Approximate values: calculated results with some random noise added.

With approximate r²SCAN+rVV10 with HSE06 band edges, the valence band lineup (Bi<sub>2</sub>SiO<sub>5</sub> measured from PtP<sub>2</sub>) for Cmc21 Bi2SiO5(100) on Pa-3 PtP2(110) is -1.94 eV.
Our approximate r²SCAN+rVV10 with HSE06 band edges estimate of the valence band lineup (InGaAs<sub>2</sub> measured from SrBiO<sub>3</sub>) for InGaAs<sub>2</sub>(112) [P-4m2] [zincblende (110)] on a SrBiO<sub>3</sub>(010) [P2<sub>1</sub>/c] substrate is 1.0 eV.
Modelling Cu<sub>3</sub>VSe<sub>4</sub>(100) [P-43m] on a NdSF(001) [P4/nmm] substrate (remark: 4f levels left out) with approximate r²SCAN+rVV10 with HSE06 band edges, one finds that the valence band lineup (Cu<sub>3</sub>VSe<sub>4</sub> measured from NdSF) is 0.9 eV.
In the approximate r²SCAN+rVV10 with HSE06 band edges description of Ta<sub>2</sub>O<sub>5</sub>(110) [C2/c] on an AgGaSe<sub>2</sub>(101) [I-42d] substrate, the valence band lineup (Ta<sub>2</sub>O<sub>5</sub> measured from AgGaSe<sub>2</sub>) is about -2.24 eV.
In approximate r²SCAN+rVV10 with HSE06 band edges, the valence band lineup (TiS<sub>2</sub> measured from TbNiSb) associated with TiS<sub>2</sub>(0001) [P-3m1] on a TbNiSb(110) [F-43m] substrate (remark: 4f levels left out) is about -0.23 eV.
As for I-42d CuGaTe2(110) on P4/nmm Ba2OTe(001), the valence band lineup (CuGaTe<sub>2</sub> measured from Ba<sub>2</sub>OTe) with approximate r²SCAN+rVV10 with HSE06 band edges comes out at about 0.30 eV.
